Neural-network predictions for possibly hypothetical materials.

formula	space group	case	method	remark	result
CuPd3SnSr	#186	-	ML-r²SCAN	without LO-TO splitting	highest-frequency Γ mode without LO–TO splitting 225 cm⁻¹
amorphous C38B41Zr21 at 2.628 g/cm³	-	-	ML-r²SCAN	a learned potential made the glass	static dielectric constant ε0 17.4
FeSn7Tl6 (110)	#2	-	ML-RPBE	-	WF 3.64 eV
Mg2Ta2O7	C2/m	-	ML-r²SCAN	-	static dielectric constant ε0 12.4
Ba3Al2S6	C2/c	at 300 K	ML-r2SCAN+rVV10	-	isotopically pure lattice thermal conductivity 1.17 W/(m·K)
FeNbNiO5 (100)	#62	from the bulk band edges	ML-HSE06	-	ionization energy 8.20 eV
MgCd4Te5	I-4m2	(1110) surface, from the bulk band edges	ML-r2SCAN+rVV10	-	ionization energy 5.65 eV
FSb3Sr5	#140	migration of the strontium interstitial, ion charge: 2, path: the easiest	ML-HSE06 on a learned potential's paths	-	migration energy 0.21 eV
amorphous Ta53Zr41Al6 oxide	-	-	ML-r2SCAN+rVV10	a learned potential made the glass	density ρ 6.73 g/cm³
MoPdRuV (100)	#119	-	ML-r²SCAN	-	WF 4.43 eV
SrCuAs(11-20) covered by Pd3As2S8(0001) [P-3m1], coincidence cell 3	-	-	ML-r2SCAN+rVV10	this method failed a lab check	work of separation W_sep 0.75 J/m^2
Cl2I2Ta	#71	interstitial hydrogen atom	ML-DD-RSH-CAM	further charges may be stable	(1+/0) CTL above the VBM 1.55 eV
amorphous SiO2/HfO2 with an oxide layer of 75% Dy and 25% Sn	-	-	ML-r²SCAN	a learned potential made the glass; this method failed a lab check; the HfO2 is largely crystalline	Vth shift -0.311 V
Na2Er2Zn2SiS8	P1	-	ML-r2SCAN+rVV10	without LO-TO splitting	highest-frequency Γ mode without LO–TO splitting 525 cm⁻¹
CdCN2(01-12) contacted by δ-NbN(100)	-	-	ML-r2SCAN+rVV10 with HSE06 band edges	this method failed a lab check	Ec − EF at the interface 1.24 eV
WSe2(0001) covered by TbHg(110)	-	-	ML-r2SCAN+rVV10	this method failed a lab check	work of separation W_sep 0.80 J/m^2